Surrogate-model predictions

formula, theory, remark, work of separation [J/m²]
Ca(111)/PbWO4(101) interface, ML-estimated r2SCAN+rVV10, this method failed a lab check: a work of adhesion's change between two substrates, 1.35
hexagonal Zn(0001)/MAX-phase Zr2InN(0001) stack, ML-estimated r2SCAN+rVV10, -, 3.08
orthorhombic Ta5B6(010)/α-Ta(100) stack, ML-estimated r2SCAN+rVV10, -, 5.94
cubic ZrRu(111)/tetragonal BaTiO3(210) stack, ML-estimated r2SCAN+rVV10, this method failed a lab check: work of separation, 2.22
cubic Nb3Ge(110)/face-centered cubic Ag(111) stack, ML-estimated r2SCAN+rVV10, -, 2.6
orthorhombic PdSi(101)/cubic CoSi2(111) stack, ML-estimated r2SCAN+rVV10, -, 2.28
tetragonal Hf2Si(101)/bct In(101) stack, ML-estimated r2SCAN+rVV10, -, 2.32
413 MAX phase AlTi4N3(0001)/trigonal MgBe2N2(0001) stack, ML-estimated r2SCAN+rVV10, this method failed a lab check: work of separation, 3.61
I4/mmm Pt2Si(112) on Fm-3m Li3Sb(110), ML-estimated r2SCAN+rVV10, this method failed a lab check: work of separation, 1.85
Cu3Au-type HfIr3(100)/hexagonal CuS(0001) stack, ML-estimated r2SCAN+rVV10, -, 3.25
γ-Mg2GeO4(110)/monoclinic MgV2O6(001) stack, ML-estimated r2SCAN+rVV10, -, 1.07
orthorhombic PdSi(011)/trigonal SrMg2N2(10-11) stack, ML-estimated r2SCAN+rVV10, this method failed a lab check: work of separation, 1.95
cubic Ba3SnO(110)/trigonal SnS2(0001) stack, ML-estimated r2SCAN+rVV10, this method failed a lab check: work of separation, 0.99
cubic TiRu(110)/monoclinic Ga2O3(100) stack, ML-estimated r2SCAN+rVV10, this method failed a lab check: work of separation, 1.85
rhombohedral Zr3O(10-11)/cubic MgAl2O4(100) stack, ML-estimated r2SCAN+rVV10, this method failed a lab check: work of separation, 2.67
cubic PdCu3(111)/orthorhombic CaAg(010) stack, ML-estimated r2SCAN+rVV10, -, 2.27
cubic ZrRu(100)/hexagonal Ti(10-10) stack, ML-estimated r2SCAN+rVV10, -, 5.72
rutile-type IrO2(100)/CsCl-type TiRe(111) stack, ML-estimated r2SCAN+rVV10, -, 5.06
Im-3m Mo(100) on Cmcm CaAg(010), ML-estimated r2SCAN+rVV10, -, 2.14
L12 ThRh3(110)/rhombohedral BiFeO3(11-20) stack, ML-estimated r2SCAN+rVV10, this method failed a lab check: work of separation, 3.63
face-centered cubic Au(111)/cubic Nb3Sn(111) stack, ML-estimated r2SCAN+rVV10, -, 3.32
tetragonal TaO2(101)/orthorhombic Nb5B6(010) stack, ML-estimated r2SCAN+rVV10, -, 3.13
cubic PbTe(100)/monoclinic La2SiO5(100) stack, ML-estimated r2SCAN+rVV10, -, 0.63
Cmcm ZrSi2(021) on Pnma IrSi(011), ML-estimated r2SCAN+rVV10, -, 2.63
trigonal TiSe2(0001)/orthorhombic ZrTe5(010) stack, ML-estimated r2SCAN+rVV10, -, 0.22
Cmcm TiSi2(021) on F-43m SiGe(110), ML-estimated r2SCAN+rVV10, this method failed a lab check: work of separation, 2.02
cubic Ir(100)/cubic Cu3Au(111) stack, ML-estimated r2SCAN+rVV10, -, 4.11
tetragonal CrO2(100)/tetragonal NbPd3(101) stack, ML-estimated r2SCAN+rVV10, -, 3.59
monoclinic GdNbO4(110)/orthorhombic SrCaGe(101) stack, ML-estimated r2SCAN+rVV10, -, 1.71
Sn(100)/RuO2(110) interface, ML-estimated r2SCAN+rVV10, "this method has passed no lab check, and failed one on pairs that react", 1.68
P63/mmc ScTe(10-10) on P63mc BeO(10-10), ML-estimated r2SCAN+rVV10, this method failed a lab check: work of separation, 0.38
cubic Cs2PtCl6(110)/4H-CdBr2(0001) stack, ML-estimated r2SCAN+rVV10, -, 0.14